Compound & Space group & Functional & Remark & Result \\
\hline
Y6SnTe2Se3 & C2/m & ML-PBEsol & - & formation energy -1.54 eV/atom \\
P63/mmc NbSe2(0001) on I4/mmm Bi2O2Se(101), fit 4 & - & ML-r2SCAN+rVV10 with HSE06 band edges & this method failed a lab check & Schottky barrier height for electrons 0.72 eV \\
C12H20OS4(010) slab & P-1 & ML-r²SCAN & - & surface energy σ 0.04 J/m^2 \\
a-Ta2O5-Y2O3-SiO2 (32.5 mol% Ta2O5 and 30.1 mol% Y2O3, balance SiO2) & - & an ML model of a learned potential & - & density ρ 5.65 g/cc \\